Estimated by a model fitted to DFT

Q: What does ML-r²SCAN+rVV10 give for Im-3m Nb(110) on C2/c Nb2O5(001) (remark: this method failed a lab check: work of separation)?
A: The interface separation energy is 2.6 J m-2.